ML estimates for real and hypothetical materials (not simulated directly)

Calculations on the MgGeN2 (010) [Pna2_1]/LaRhO3 (001) [Pnma] interface with ML-r²SCAN+rVV10 with HSE06 band edges yield a valence-band offset (film minus the substrate) of -0.38 eV.

With ML-HSE06 with spin-orbit coupling, we obtain for AgSbAs2 (space group R-3m) an estimated bandgap energy of 0.00 eV.

Calculations on amorphous Fe41Al34Hf25 oxide with ML-r²SCAN with HSE06's shift (remark: a learned potential made the glass; this method failed a lab check) yield an estimated optical band gap (Tauc) of 4.26 eV.

Calculations on the La–AlN (0001) interface with ML-r²SCAN with HSE06 band edges (remark: this method failed a lab check) yield an electron injection barrier of 2.22 eV.

Calculations on Ti4Si6Cl10O15 (space group P4_2/m) with ML-DFT-r2SCAN yield a clamped-ion permittivity ε∞ computed with the r2SCAN functional of 2.87.

With ML-DFT-r2SCAN, we obtain for the Gd2Hf2O5S2(001) surface (space group I4/mmm) a specific surface energy of 0.46 J m-2.

With ML-BEEF-vdW, on RPBE's structures, we obtain for the (110) surface of SrMg2Ag3 (space group Cmcm) a ΔE_ads of H* (DFT, BEEF-vdW) of -0.16 eV.

With ML-r²SCAN with HSE06's shift, we obtain for Si21.8Al9.8B4.7O60.5N3.2 glass (remark: a learned potential made the glass; this method failed a lab check) an estimated optical band gap (Tauc) of 6.56 eV.